Surrogate-model predictions

[surrogate r2SCAN] Y3Al5O12, As on the O site paired with a O vacancy in charge state +3, garnet: diffusion barrier = 2.26 eV
[ML-r2SCAN] HfO2, interstitial Te atom in the 0 charge state, polar orthorhombic: migration energy = 1.06 eV